ML estimates for materials that may not exist

hexagonal barium yttrium titanium oxide BaY2TiO6 (space group P63/mcm, No. 193), (0001)-oriented surface, from the bulk band edges | ML-r2SCAN meta-GGA | valence band maximum below the vacuum level 3.10 eV